hexagonal Ni2HfSi in P63/mmc by ML-DFT (r2SCAN) => sunlight absorbed by an opaque piece 51.1 %
orthorhombic IrSi3F in Cmmm by ML-r2SCAN+rVV10 => sunlight absorbed by an opaque piece 58.5 %
monoclinic Ca6YTa2TcAg6 in C2/m by ML-DFT (r2SCAN) => sunlight absorbed by an opaque piece 38.6 %
rhombohedral Ca2Pd in R-3 by ML-DFT (r2SCAN) => sunlight absorbed by an opaque piece 36.0 %
Mg2In2Ga15 in R-3m by ML-DFT (r2SCAN) => sunlight absorbed by an opaque piece 15.9 %
Yb5V5Ir4Pt6 in R3m by ML-DFT (r2SCAN) => sunlight absorbed by an opaque piece 40.7 %
monoclinic HfTa5C5 in C2/m by ML-DFT (r2SCAN) => sunlight absorbed by an opaque piece 45.4 %
tetragonal Pt2IrSn in I4/mmm by ML-DFT (r2SCAN) => sunlight absorbed by an opaque piece 39.5 %
monoclinic Y5Te8 in C2/m by ML-r2SCAN+rVV10 => sunlight absorbed by an opaque piece 73.9 %
BaCa5 in Pmmn by ML-DFT (r2SCAN) => sunlight absorbed by an opaque piece 28.4 %
tetragonal Ca2Ir4Pd3Ta in P-4m2 by ML-DFT (r2SCAN) => sunlight absorbed by an opaque piece 38.9 %
tetragonal CaHf2Pd9 in P4/mmm by ML-DFT (r2SCAN) => sunlight absorbed by an opaque piece 48.0 %
tetragonal ScPt4Rh4 in I4/mmm by ML-DFT (r2SCAN) => sunlight absorbed by an opaque piece 26.8 %
tetragonal BaAg2Si2 in I4/mmm by ML-DFT (r2SCAN) => sunlight absorbed by an opaque piece 47.6 %
orthorhombic MgAgZn in Cmcm by ML-DFT (r2SCAN) => sunlight absorbed by an opaque piece 24.0 %
Ce5Al50Co4Cu6 in P4mm by ML-DFT (r2SCAN) => sunlight absorbed by an opaque piece 33.8 %
rhombohedral Mg2Sc12Zn5Ga5 in R-3m by ML-DFT (r2SCAN) => sunlight absorbed by an opaque piece 44.8 %
tetragonal ordered Ta2.5Nb0.5Pt in P-4m2 by ML-DFT (r2SCAN) => sunlight absorbed by an opaque piece 35.7 %
Co2Au5In in Pbam by ML-DFT (r2SCAN) => sunlight absorbed by an opaque piece 33.7 %
tetragonal In5Mn4Sn in P4/mmm by ML-DFT (r2SCAN) => sunlight absorbed by an opaque piece 30.5 %
trigonal Sr2Pd3Zn4Al in P-31m by ML-DFT (r2SCAN) => sunlight absorbed by an opaque piece 27.9 %
CaGaZn3 in P4/mmm by ML-DFT (r2SCAN) => sunlight absorbed by an opaque piece 31.2 %
tetragonal Ca2Ni4InSb3 in P4mm by ML-DFT (r2SCAN) => sunlight absorbed by an opaque piece 45.5 %
tetragonal Ga3Be2Te in I4/mmm by ML-r2SCAN+rVV10 => sunlight absorbed by an opaque piece 33.8 %